| crystal | space group | case | method | work function [eV] |
|---|---|---|---|---|
| SrSmCo2O6 | Pmn21 | (010) surface | ML-r²SCAN | 5.71 |
| Hf4Pt2Y(100) surface | P4_2/mnm | - | ML-r²SCAN | 3.33 |
| NbNiIrAl | I-4m2 | (100) surface | ML-r²SCAN | 4.47 |
| Co2CsP2(110) surface | C2/m | - | ML-r²SCAN | 2.57 |